Estimated by a model fitted to DFT

Compound & Method & Remark & Result \\
\hline
MgSb₂O₆(001) deposited on Ca₄Sb₂O(001) & ML-predicted r2SCAN+rVV10 & - & work of interfacial separation 2.52 J/m2 \\
Fd-3m LuIr2(110) on Pm-3m MgAu(100) & ML-predicted r2SCAN+rVV10 & - & work of interfacial separation 3.33 J/m2 \\
Ag(100) deposited on FeSi(100) & ML-predicted r2SCAN+rVV10 & this method failed a lab check: work of separation & work of interfacial separation 2.42 J/m2 \\
Ni₃N(10-11) deposited on Te₂SO₇(110) & ML-predicted r2SCAN+rVV10 & this method failed a lab check: work of separation & work of interfacial separation 1.73 J/m2 \\
Fm-3m Co2MnSi(111) on F-43m GaAs(111)B & ML-predicted r2SCAN+rVV10 & this method failed a lab check: work of separation & work of interfacial separation 3.08 J/m2 \\
Ta₂Se(001) deposited on BaPd(010) & ML-predicted r2SCAN+rVV10 & - & work of interfacial separation 0.78 J/m2 \\
PbClF(001) deposited on Sr₃V₂O₈(0001) & ML-predicted r2SCAN+rVV10 & - & work of interfacial separation 0.34 J/m2 \\
Ti(0001) deposited on SrAl₄O₇(100) & ML-predicted r2SCAN+rVV10 & this method failed a lab check: work of separation & work of interfacial separation 1.64 J/m2 \\
Cmcm ScSi(010) on P6/mmm YCu5(10-10) & ML-predicted r2SCAN+rVV10 & - & work of interfacial separation 2.48 J/m2 \\
CoAl(111) deposited on PtAl(111) & ML-predicted r2SCAN+rVV10 & - & work of interfacial separation 5.17 J/m2 \\
Ca(111) on Ta-ended Ta2N(10−11) (ε-Fe2N structure) & ML-predicted r2SCAN+rVV10 & this method has passed no lab check, and failed one on pairs that react & work of separation (WoS) 2.52 J/m2 \\
PdSb₂(111) deposited on AlTi₄N₃(0001) & ML-predicted r2SCAN+rVV10 & - & work of interfacial separation 3.46 J/m2 \\
CaAl₄O₇(100) deposited on AlAs(100) & ML-predicted r2SCAN+rVV10 & - & work of interfacial separation 1.33 J/m2 \\
film of Ba(110) on B-type pentoxide-type Ta₂O₅(111) & ML-predicted r2SCAN+rVV10 & this method failed a lab check: a work of adhesion's change between two substrates & work of separation (WoS) 1.55 J/m2 \\
TaN(11-20) (P-6m2) deposited on Pd(111) & ML-predicted r2SCAN+rVV10 & - & work of interfacial separation 4.22 J/m2 \\
film of TiAl(101) on TiO2-terminated cubic perovskite-type BaTiO₃(001) & ML-predicted r2SCAN+rVV10 & this method failed a lab check: a work of adhesion's change between two substrates & work of separation (WoS) 2.32 J/m2 \\